Estimates, from a fitted model

For each compound: ML-estimated band gap [eV]; ML-estimated heat of formation [eV per atom]; ML-estimated Debye temperature Θ_D [K]
Ba<sub>0.8</sub>Ni<sub>0.2</sub>AgP (space group P6<sub>3</sub>/mmc, No. 194) = 0.78 -0.68 238
LiGa<sub>0.34</sub>In<sub>0.66</sub>Te<sub>2</sub> = 1.77 -0.70 182
Cu<sub>2</sub>Sn<sub>0.26</sub>Si<sub>0.74</sub>S<sub>3</sub> = 1.89 -0.53 330
Cd<sub>0.1</sub>Ga<sub>0.9</sub>Sb<sub>0.8</sub>Te<sub>0.2</sub> = 0.84 -0.26 241
CsInSe1.4Te0.6 = 2.36 -1.00 130
HfEr<sub>2</sub>S<sub>5</sub> = 1.44 -2.11 298
CuNbCaF<sub>9</sub> = 3.93 -3.14 315
Al0.53In0.47N = 2.97 -0.87 570
GaAs0.98N0.02 = 1.27 -0.40 343
KCo2LuBr2O3 = 3.01 -2.00 214
Na2Zn0.92Cd0.08Sn2S6 = 2.88 -0.84 210
PdCs<sub>2</sub>O<sub>2</sub> = 1.77 -1.20 204
Bi24BSe39 = 0.57 -0.30 160
Li<sub>3</sub>Se<sub>0.15</sub>As<sub>0.85</sub>O<sub>4</sub> = 5.50 -2.12 528
Ba<sub>0.4</sub>Ca<sub>0.6</sub>Li<sub>2</sub>GeS<sub>4</sub> = 3.52 -1.44 324
SnAg<sub>2</sub>MgS<sub>4</sub> (space group I-4, No. 82) = 2.18 -0.66 225